# Learned estimates of DFT results for possibly hypothetical materials

crystal & functional & electron barrier [eV] \\
\hline
Re(0001) on BeO(11−20) (wurtzite structure) & ML-r2SCAN+rVV10 with HSE06 band edges & 5.18 \\
Sn(100)/β-NaFeO2-type LiGaO$_{2}$(100) stack & ML-r2SCAN+rVV10 with HSE06 band edges & 1.62 \\
Mo(110)/C(110) (diamond type) stack & ML-r2SCAN+rVV10 with HSE06 band edges & 4.14 \\
CuAu(101)/Sr-terminated orthorhombic perovskite-type SrSnO$_{3}$(010) stack & ML-r2SCAN+rVV10 with HSE06 band edges & 0.96 \\